Estimated by a model fitted to DFT

ML-estimated r2SCAN+rVV10 gives Cmcm ScSi(111) on Pnma PtSi(101) a work of separation of 2.87 J/m².
ML-estimated r2SCAN+rVV10 gives hexagonal LaCu2(10-11) with a hexagonal Mg(0001) overlayer a work of separation of 1.67 J/m².